Estimated by a model fitted to DFT

ML-estimated r2SCAN+rVV10 gives Fm-3m Co2MnGa(110) on I4/mmm Bi2O2Te(103) (remark: this method failed a lab check: work of separation) a work of separation of 1.6 J/m².